ML estimates for possibly hypothetical materials:

crystal  symmetry  functional  remark  result
GaSb/AlAs0.3125P0.1875Sb0.5 on GaSb(001)  -  ML-HSE06 + spin-orbit coupling  this method failed a lab check  valence band discontinuity ΔE_v (positive if higher in GaSb) 0.6 eV
monolayer Sb2Te3 on Pd(100)  -  ML-r²SCAN+rVV10  -  energy per unit area to separate the interface into unrelaxed slabs 2.4 J/m^2
Fr₃Cs₃AgI₅  Pmm2  ML-r²SCAN+rVV10  -  incompressibility 11 GPa
ScNi₃Al₂  P3̄m1  ML-r2SCAN meta-GGA  -  incompressibility 149 GPa
Zn2CuSiGe2O9  Pbam  ML-r²SCAN+U and PBEsol+U  -  static dielectric constant ε_0 10
interface of InAs₀.₄₃₇₅P₀.₅₆₂₅ with MgS₀.₉₃₇₅Se₀.₀₆₂₅ grown on InAs₀.₄₃₇₅P₀.₅₆₂₅(110)  -  ML-HSE06 + spin-orbit coupling  this method failed a lab check  conduction band discontinuity ΔE_c (positive if higher in MgS₀.₉₃₇₅Se₀.₀₆₂₅) 1.0 eV
Bi₂SbO₆  Pnnm  ML-r²SCAN+U  -  incompressibility 104 GPa
Hf(0001) grown on BiScO₃(010)  -  ML-r²SCAN+rVV10  this method failed a lab check  ideal work of separation (W_sep) 4.1 J/m^2